Estimated by a model fitted to DFT

ML-estimated r²SCAN+rVV10 predicts that Ba(110) on V-ended V3Si(001) (A15 structure) (remark: this method has passed no lab check, and failed one on pairs that react) has an ideal work of separation of 1.81 J/m².
ML-estimated r²SCAN+rVV10 predicts that Ti3SiC2 (10-12) on top of AuI (001) (remark: this method failed a lab check: work of separation) has an ideal work of separation of 0.73 J/m².
ML-estimated r²SCAN+rVV10 gives Cu3Al (001) on top of CoSn2 (100) an ideal work of separation of 2.08 J/m².
ML-estimated r²SCAN+rVV10 gives Sn (110) on top of FeB (110) an ideal work of separation of 1.82 J/m².
ML-estimated r²SCAN+rVV10 gives Fm-3m ScAs(100) on Pbam Ru5Si3(110) an ideal work of separation of 2.9 J/m².
ML-estimated r²SCAN+rVV10 gives Fm-3m Rh(100) on P6/mmm CoSn(20-21) an ideal work of separation of 3.86 J/m².
ML-estimated r²SCAN+rVV10 predicts that Cu (100) on top of Ca2ZnN2 (001) (remark: this method failed a lab check: work of separation) has an ideal work of separation of 1.41 J/m².
ML-estimated r²SCAN+rVV10 predicts that ThN (100) on top of AlAs (100) (remark: this method failed a lab check: work of separation) has an ideal work of separation of 1.86 J/m².
ML-estimated r²SCAN+rVV10 predicts that Cu3Au (111) on top of HfB2 (0001) has an ideal work of separation of 4.33 J/m².
ML-estimated r²SCAN+rVV10 predicts that NiB (010) on top of ScPt3 (110) has an ideal work of separation of 4.04 J/m².
ML-estimated r²SCAN+rVV10 gives RbF (100) on top of monoclinic Al2O3 (100) an ideal work of separation of 0.66 J/m².
ML-estimated r²SCAN+rVV10 gives CoSn2 (100) on top of Ti2AlC (0001) an ideal work of separation of 3.08 J/m².
ML-estimated r²SCAN+rVV10 predicts that Pt2Si (101) on top of TiS2 (0001) (remark: this method failed a lab check: work of separation) has an ideal work of separation of 1.09 J/m².
ML-estimated r²SCAN+rVV10 gives Pbcn FeAl3Si2(100) on Im-3m Na(110) an ideal work of separation of 1.05 J/m².
ML-estimated r²SCAN+rVV10 gives P-62m Pd2Ge(10-10) on Pm-3m FeNi3(110) an ideal work of separation of 3.88 J/m².
ML-estimated r²SCAN+rVV10 predicts that I4/mcm CoSn2(110) on Immm Na2PtO2(011) (remark: this method failed a lab check: work of separation) has an ideal work of separation of 0.72 J/m².
ML-estimated r²SCAN+rVV10 gives GdNbO4 (010) on top of Ar (111) an ideal work of separation of 0.14 J/m².
ML-estimated r²SCAN+rVV10 gives Pm-3m FeRh(110) on I4/mcm W5Si3(110) an ideal work of separation of 4.35 J/m².
ML-estimated r²SCAN+rVV10 gives Pm-3m YbHg(110) on I4/mmm TiAl3(001) an ideal work of separation of 2.34 J/m².
ML-estimated r²SCAN+rVV10 gives the interface between Ir (001) and VC (110) (remark: this method has passed no lab check, and failed one on pairs that react) an ideal work of separation of 5.55 J/m².
ML-estimated r²SCAN+rVV10 gives Co2MnGe (110) on top of Sr2PdO3 (001) (remark: this method failed a lab check: work of separation) an ideal work of separation of 1.31 J/m².
ML-estimated r²SCAN+rVV10 predicts that MnAl (001) on top of Si (100) (remark: this method failed a lab check: work of separation) has an ideal work of separation of 3.92 J/m².
ML-estimated r²SCAN+rVV10 predicts that Nb3B2 (100) on top of Y3Ge5 (001) has an ideal work of separation of 3.4 J/m².
ML-estimated r²SCAN+rVV10 gives P63/mmc Zr(0001) on Fm-3m Al(100) an ideal work of separation of 3.56 J/m².
ML-estimated r²SCAN+rVV10 gives PaN (100) on top of cubic La (111) an ideal work of separation of 2.11 J/m².
ML-estimated r²SCAN+rVV10 gives I4/mcm Ir3Si(110) on R-3m Bi(0001) an ideal work of separation of 2.48 J/m².
ML-estimated r²SCAN+rVV10 predicts that Ir (100) on top of Zr5Si3 (10-10) has an ideal work of separation of 6.22 J/m².
ML-estimated r²SCAN+rVV10 gives CoAl(110) on CaO(001) (rock salt structure) (remark: this method failed a lab check: a work of adhesion's change between two substrates) an ideal work of separation of 0.89 J/m².
ML-estimated r²SCAN+rVV10 predicts that the interface between Cu3Au (111) and B-terminated Mo2B (001) (remark: this method has passed no lab check, and failed one on pairs that react) has an ideal work of separation of 3.23 J/m².
ML-estimated r²SCAN+rVV10 gives P63/mmc Cd(10-10) on Pnma PdSi(011) an ideal work of separation of 1.81 J/m².
ML-estimated r²SCAN+rVV10 predicts that Pm-3m LaPd3(100) on I-42m Cu2CdGeTe4(001) (remark: this method failed a lab check: work of separation) has an ideal work of separation of 2.06 J/m².
ML-estimated r²SCAN+rVV10 predicts that CoSi2 (111) on top of TmIn3 (110) has an ideal work of separation of 2.24 J/m².